compound	symmetry	case	theory	remark	result
Cu4Ag3Pd5	Cm	(001)-oriented surface	ML-BEEF-vdW, on RPBE's structures	-	E_ads of OOH (BEEF-vdW) 3.85 eV
BPS4	I222	N on S's site	ML-DD-RSH-CAM	further charges may be stable	E(-1/0) - E_VBM 1.61 eV
monolayer Sb2Te3 supported on Ru(11-20)	-	-	ML-r²SCAN+rVV10	-	unrelaxed work of separation W_sep 4.24 J/m2
CaIn2N2	R-3m	-	ML-DFT-r2SCAN	-	optical permittivity ε_opt 8.3